Estimates for ideal, clean interfaces

- chromium antimonide (0001) on a KLaO2(0001) substrate: ML-predicted r2SCAN+rVV10 (remark: this method failed a lab check: work of separation) work of separation per unit area 0.43 J m-2
- HoHg(111) on a tungsten carbide (10-11) substrate: ML-predicted r2SCAN+rVV10 work of separation per unit area 3.12 J m-2
- cubic tantalum nitride (100) on a TaNi2(001) substrate: ML-predicted r2SCAN+rVV10 work of separation per unit area 3.72 J m-2
- manganese bismuth (10-10) on a zirconium monogermanide (010) substrate: ML-predicted r2SCAN+rVV10 work of separation per unit area 1.55 J m-2
- ruthenium diboride (001) on a tantalum arsenide (103) substrate: ML-predicted r2SCAN+rVV10 work of separation per unit area 2.73 J m-2
- P-4m2 AlGaAs2(001) [zincblende (100)] on Pnma SrSnO3(010): ML-predicted r2SCAN+rVV10 work of separation per unit area 1.52 J m-2
- Ag(001) on B2O3(01−11) (trigonal boria structure): ML-predicted r2SCAN+rVV10 (remark: this method failed a lab check: a work of adhesion's change between two substrates) interface separation energy 0.36 J m-2
- Im-3m Li(100) on F-43m ScPtSb(100): ML-predicted r2SCAN+rVV10 (remark: this method failed a lab check: work of separation) work of separation per unit area 1.55 J m-2
- Pbcn Mo2C(111) on P2/c InTaO4(11-1): ML-predicted r2SCAN+rVV10 (remark: this method failed a lab check: work of separation) work of separation per unit area 2.59 J m-2
- Pnma Ru4Si3(001) on Pna21 ZnGeN2(010): ML-predicted r2SCAN+rVV10 (remark: this method failed a lab check: work of separation) work of separation per unit area 2.67 J m-2
- AuSn(10-11) on a LaCuO2(01-12) substrate: ML-predicted r2SCAN+rVV10 (remark: this method failed a lab check: work of separation) work of separation per unit area 0.91 J m-2
- I4/mmm TiH2(101) on I4/mmm Bi2O2Se(112): ML-predicted r2SCAN+rVV10 (remark: this method failed a lab check: work of separation) work of separation per unit area 1.25 J m-2
- titanium diboride (0001) on a tin(100) substrate: ML-predicted r2SCAN+rVV10 work of separation per unit area 3.32 J m-2
- iron rhodium (110) on a ruthenium dioxide (110) substrate: ML-predicted r2SCAN+rVV10 work of separation per unit area 3.81 J m-2
- β-Co(111) on a Ba3In2O6(001) substrate: ML-predicted r2SCAN+rVV10 (remark: this method failed a lab check: work of separation) work of separation per unit area 0.94 J m-2
- TiIr3(111) on a SrIn2P2(0001) substrate: ML-predicted r2SCAN+rVV10 (remark: this method failed a lab check: work of separation) work of separation per unit area 2.73 J m-2